Estimates for ideal, clean interfaces

Q: What does ML-estimated r²SCAN+rVV10 give for a tetragonal CrO2(100)/orthorhombic BaPbO3(121) stack (remark: this method failed a lab check: work of separation)?
A: The work of separation is 2.39 J/m².

Task: estimate the ML-estimated r²SCAN+rVV10 result for P4/mmm MnIr(112) on Pnma Sb2S3(101) (remark: this method failed a lab check: work of separation).
Answer: work of separation 2.22 J/m²

Q: What does ML-estimated r²SCAN+rVV10 give for an orthorhombic YSi(010)/tetragonal BaTe2(100) stack (remark: this method failed a lab check: work of separation)?
A: The work of separation is 1.5 J/m².

Q: What does ML-estimated r²SCAN+rVV10 give for a rhombohedral RbYS2(0001)/monoclinic As2Te3(001) stack?
A: The work of separation is 0.32 J/m².

Q: What does ML-estimated r²SCAN+rVV10 give for a tetragonal TaAs(001)/monoclinic TaS3(10-2) stack?
A: The work of separation is 2.89 J/m².

Task: estimate the ML-estimated r²SCAN+rVV10 result for a hexagonal Ru(10-10)/monoclinic HfO2(11-1) stack (remark: this method failed a lab check: work of separation).
Answer: work of separation 1.68 J/m²

Q: What does ML-estimated r²SCAN+rVV10 give for a hexagonal Mo2GaC(0001)/tetragonal Zr2Si(101) stack?
A: The work of separation is 4.34 J/m².

Task: estimate the ML-estimated r²SCAN+rVV10 result for a rhombohedral CsICl2(01-12)/ilmenite-type CaSnO3(01-12) stack.
Answer: work of separation 0.41 J/m²

Task: estimate the ML-estimated r²SCAN+rVV10 result for Fd-3m ScNi2(100) on I4/mmm VNi3(001).
Answer: work of separation 4.81 J/m²

Q: What does ML-estimated r²SCAN+rVV10 give for a hcp Os(10-11)/orthorhombic Nb2C(100) stack?
A: The work of separation is 5.06 J/m².

Task: estimate the ML-estimated r²SCAN+rVV10 result for a rock-salt NdTe(100)/MAX-phase Ti2GaN(10-10) stack.
Answer: work of separation 1.05 J/m²

Task: estimate the ML-estimated r²SCAN+rVV10 result for I4/mmm Nd2O2Te(103) on R-3m KDyS2(10-14).
Answer: work of separation 0.99 J/m²

Task: estimate the ML-estimated r²SCAN+rVV10 result for a fcc Au(110)/monoclinic Bi2O3(10-1) stack (remark: this method failed a lab check: work of separation).
Answer: work of separation 0.62 J/m²

Task: estimate the ML-estimated r²SCAN+rVV10 result for a hexagonal Cr2AlC(10-10)/TiO2(100) [P42/mnm] stack (remark: this method failed a lab check: work of separation).
Answer: work of separation 1.09 J/m²

Task: estimate the ML-estimated r²SCAN+rVV10 result for I4/mmm SnF4(001) on R-3m Ba2PCl(10-14).
Answer: work of separation 0.63 J/m²

Q: What does ML-estimated r²SCAN+rVV10 give for a cubic Fe(111)/tetragonal Hf2Ge(211) stack?
A: The work of separation is 3.9 J/m².